Within ML-PBEsol, a (11-2) slab of Ca4LaGa2AlO10 (space group P2_1/c) is found to have a γ_surf of 1.17 J/m2.
A (041) slab of K3In2BiMg2 (space group Cmce) was studied in ML-r2SCAN+rVV10, where its γ_surf equals 0.38 J/m2.